Neural-network predictions (not first-principles results):

| compound | symmetry | method | plasma frequency [eV] |
|---|---|---|---|
| Ti2Al3Pd | P63/mmc | ML-DFT (r2SCAN) | 2.71 |